Surrogate-model predictions

Compound & Symmetry & System & Theory & Result \\
\hline
indium monophosphide & - & As(P)-Va(P) & ML-HSE06 hybrid DFT & binding energy (positive if they attract) (Fermi level at the conduction band's bottom) 0.23 eV \\
aluminium nitride & - & Ag(Al)-Sr(Al) & surrogate HSE06 hybrid DFT & binding energy (positive if they attract) (Fermi level at the conduction band's bottom) -0.74 eV \\
3C-carborundum & - & substitutional Be on the Si site neighboring substitutional vanadium on the Si site & ML-estimated HSE06 hybrid DFT & binding energy (positive if they attract) (Be_Si(-1) + vanadium_Si(0) → Be_Si–vanadium_Si(-1)) 1.09 eV \\
sapphire (aluminum(III) oxide) & - & Se(O)-H(i) & ML-predicted HSE06 hybrid DFT & binding energy (positive if they attract) (Se_O(+2) + H_i(+1) → Se_O–H_i(+3)) -0.36 eV \\
cubic diindium trioxide & - & Mn(In)-F(i) & ML-predicted HSE06 hybrid DFT & binding energy (positive if they attract) (Fermi level at the host's own trapped hole's level) 0.07 eV \\
elemental silicon & - & Au(Si)-Cl(i) & ML-estimated HSE06 hybrid DFT & binding energy (positive if they attract) (Au_Si(-1) + Cl_i(+1) → Au_Si–Cl_i(0)) 1.25 eV \\
zinc blende Si0.5Ge0.5 & - & As(Si)-S(Ge), long-range-ordered alloy & ML-HSE06 hybrid DFT & binding energy (positive if they attract) (As_Si(+1) + S_Ge(0) + e⁻ → As_Si–S_Ge(0)) 1.19 eV \\
2H-tungsten(IV) selenide & P63/mmc, #194 & Ta(W)-Zn(W) & surrogate HSE06 hybrid DFT & binding energy (positive if they attract) (Ta_W(-1) + Zn_W(-1) → Ta_W–Zn_W(-2)) -0.25 eV \\
calcium difluoride & Fm-3m, #225 & P(F)-Be(i) & ML-estimated HSE06 hybrid DFT & binding energy (positive if they attract) (P_F(-2) + Be_i(+2) → P_F–Be_i(0)) 4.21 eV \\
monoclinic ZrO2 & P21/c & C on Zr's site next to Sr on Zr's site & ML-predicted HSE06 hybrid DFT & binding energy (positive if they attract) (C_Zr(+1) + Sr_Zr(0) → C_Zr–Sr_Zr(+1)) 1.73 eV \\
hafnium(IV) silicate & I41/amd, #141 & Cu(Hf)-Zn(Hf) & estimated HSE06 hybrid DFT & binding energy (positive if they attract) (Cu_Hf(-3) + Zn_Hf(-2) → Cu_Hf–Zn_Hf(-5)) -1.53 eV \\
red copper oxide & Pn-3m, #224 & Al(Cu)-Zr(Cu) & estimated HSE06 hybrid DFT & binding energy (positive if they attract) (Fermi level at mid-gap) -0.09 eV \\
ceria (ceric oxide) & - & O(Ce)-Sc(Ce) & ML-predicted HSE06 hybrid DFT & binding energy (positive if they attract) (O_Ce(+2) + Sc_Ce(0) → O_Ce–Sc_Ce(+2)) 0.79 eV \\
cubic yttrium sesquioxide & Ia-3, #206 & Cl(O)-Ge(Y) & ML-HSE06 hybrid DFT & binding energy (positive if they attract) (between neutral defects) 3.25 eV \\
diamond (carbon) & - & H(i)-Na(i) & ML-predicted HSE06 hybrid DFT & binding energy (positive if they attract) (Fermi level at the valence band's top) -0.66 eV \\
Si2N2O & Cmc21 & O on N's site next to interstitial Cl & ML-predicted HSE06 hybrid DFT & binding energy (positive if they attract) (between neutral defects) 4.59 eV \\